Learned estimates of DFT results for known or invented materials

SrMg$_3$TiN$_4$ (I4$_1$/a, No. 88), Ti-site Al (AlTi), growth conditions giving the lowest defect formation energy by ML-r2SCAN with HSE06 band edges (remark: further charges may be stable) → formation energy with Fermi level in mid gap -0.01 eV
NdGeF (Cmcm, No. 63) by ML-HSE06 (remark: 4f levels left out) → estimated band gap 0.00 eV
Ni$_2$Hf$_3$S$_6$(10$\bar{1}$0) surface (P31m, No. 157) by ML-r²SCAN → ionization energy 4.97 eV
BaN4 (I4/mmm) by ML-PBEsol → formation energy -0.33 eV/atom
TeH$_5$C$_7$NCl$_8$ (C2/m, No. 12) by ML-r2SCAN+rVV10 → hole mass 4.0 m_e
NiB on β-Ga2O3(-201) by ML-r²SCAN → interface energy 0.86 J/m²
Ga$_7$ScP$_8$ (F$\bar{4}$3m, No. 216), Ga self-interstitial ($\mathrm{Ga_{i}}$), growth conditions giving the lowest defect formation energy by ML-r2SCAN with HSE06 band edges (remark: further charges may be stable) → formation energy with Fermi level in mid gap 2.55 eV
cubic Ir(110) on tetragonal BiOI(001), lattice match 2 by ML-r2SCAN+rVV10 (remark: this method failed a lab check) → work of separation 0.93 J/m²
amorphous 85.1ZnO–14.9Ga$_2$O$_3$ (mol%) by ML-r2SCAN+rVV10 (remark: a learned potential made the glass) → formation energy -1.67 eV/atom
Ag$_3$Nb/amorphous Al$_2$O$_3$ interface by ML-r²SCAN (remark: a learned potential made the glass; this method failed a lab check) → effective work function 4.04 eV
ordered Zr$_{0.25}$Ti$_{0.75}$As(10$\bar{1}$0) surface (P3m1, No. 156) by ML-r²SCAN → work function 4.40 eV
Li$_3$V$_6$Fe$_{10}$N$_{11}$(110) surface (P4/mmm, No. 123) by ML-r²SCAN → work function 3.73 eV
rubidium metaborate (RbBO$_2$) (R$\bar{3}$c, No. 167) by ML-r²SCAN → mean electron effective mass 0.53 m_e
ordered W$_{0.5}$Mo$_{0.5}$O$_3$ (Amm2, No. 38), O-site H (HO), growth conditions giving the lowest defect formation energy by ML-r2SCAN with HSE06 band edges (remark: further charges may be stable) → formation energy with Fermi level in mid gap -0.48 eV
Sc$_{13}$Tc$_3$Ru$_2$W$_3$(100) surface (I$\bar{4}$m2, No. 119) by ML-r2SCAN+rVV10 → work function 3.23 eV
Tl$_3$Re$_2$OF$_{10}$ (I4/mmm, No. 139) by ML-r2SCAN+rVV10 → mean electron effective mass 16.4 m_e
amorphous Si$_{32}$N$_{34}$H$_{34}$ (mass density 2.262 g cm⁻³) by ML-r2SCAN+rVV10 (remark: a learned potential made the glass) → Young's modulus 108 GPa
amorphous As$_{35}$Sb$_7$Si$_4$Se$_{44}$Te$_{10}$ by ML-HSE06 (remark: a learned potential made the glass) → estimated gap without tail states 1.97 eV
SrNbP$_2$ (Pnma, No. 62), neutral P-site vacancy (VP), P-rich by ML-r²SCAN → formation energy 2.67 eV
ZrC(100)/1L PbI$_2$ contact by ML-r2SCAN+rVV10 → unrelaxed work of separation 0.30 J/m²
MgCO3 (R-3c), Li on Mg's site, in the growth that favours it most by ML-r2SCAN with HSE06 band edges (remark: further charges may be stable) → formation energy with Fermi level in mid gap -0.40 eV
amorphous Ge52Si18Se16Te14 by an ML model of a learned potential → density 4.56 g/cm³
CoTa/amorphous ZrO$_2$ interface by ML-r²SCAN (remark: a learned potential made the glass) → unrelaxed work of separation 3.34 J/m²
ZnS0.5Te0.5/ZnS0.125Se0.875 on InP(110) by ML-HSE06 + spin-orbit coupling (remark: this method failed a lab check) → electron barrier from the first layer into the second -0.42 eV